Estimates for ideal, clean interfaces

Fm-3m PbTe(100) on R-3c NdAlO3(01-12) / ML-estimated r²SCAN+rVV10 / work of separation (WoS) 0.7 J m-2